an ML model of the study of a defect (r²SCAN+rVV10, against HSE06's band edges, with one trapped carrier's self-interaction removed) predicts that substitutional C on the S site (C_S) in ZnInGa2PS4 (space group P1, #1) (remark: further charges may be stable) has a ΔH_f of the defect at E_F = E_VBM + E_g/2 in its most favorable growth limit of 3.13 eV.
ML-r²SCAN+rVV10 with HSE06 band edges gives a S interstitial (S_i) in BiLaS3 (space group P21/m, #11) (at the allowed chemical potentials that minimize its formation energy) (remark: further charges may be stable) a formation energy with the Fermi level at midgap of 1.08 eV.
ML-r2SCAN predicts that disodium disilicate (space group P21, #4) has a high-frequency dielectric constant of 2.28.
ML-r2SCAN predicts that a (01-14)-oriented surface of Hf2Zr6Rh (space group P-3m1, #164) has a surface energy σ of 1.68 J/m^2.
ML-r²SCAN+D4 predicts that Mg4Mn2Se3 (space group Pmmm, #47) has an enthalpy of formation of -0.78 eV/atom.
ML-RPBE gives a (131)-oriented surface of Pd3As2 (space group Cmcm, #63) a RPBE-calculated oxygen adsorption energy ΔE_O* of 1.28 eV.
ML-r²SCAN+U+rVV10 gives Li15Y4Fe6O25 (space group P21, #4) a shear elastic modulus of 63 GPa.
ML-r2SCAN gives a neutral As vacancy in Cs6HgTeAs8 (space group Imm2) (As-rich) a defect formation energy of 1.07 eV.
ML-HSE06 gives C13H19NO5 (space group P21, #4) a predicted electronic band gap of 5.19 eV.
ML-r²SCAN with hybrid band edges gives Al0.9In0.1O1.5/monolayer MoS2 (remark: a learned potential made the glass; this method failed a lab check) a conduction-edge offset (Al0.9In0.1O1.5 relative to MoS2) of 1.46 eV.
ML-r²SCAN+rVV10 and HSE06 predicts that Sr(O2)F3 (space group P-1) has an ε_s of 7.3.
ML-r2SCAN gives the MgTa/SiO2 interface (remark: a learned potential made the glass) an unrelaxed work of separation of 1.28 J/m^2.
ML-r²SCAN+rVV10 predicts that a (310)-oriented surface of RbSn3Te3 (space group Pm-3n, #223) has a work function Φ of 3.97 eV.
ML-r²SCAN+rVV10 gives Sn10TeSe3N4 (space group P-3m1, #164) an enthalpy of formation of -0.11 eV/atom.
ML-PBEsol gives Ir13Si3 (space group P4/nmm, #129) a ρ(300 K) of 31.7 uOhm cm.
ML-r²SCAN with HSE06's shift predicts that amorphous Ti52Nb21Mo18Si9 oxide (remark: a learned potential made the glass; this method failed a lab check) has a predicted Tauc bandgap E_g of 4.01 eV.